{"formula": "Y2O2(CO3)", "sg": "Cmcm", "xc": "ML-DFT (r2SCAN)", "shear modulus [GPa]": 58}
{"formula": "C9H10BrVO2", "sg": "P-1", "xc": "ML-r2SCAN+rVV10", "shear modulus [GPa]": 5.4}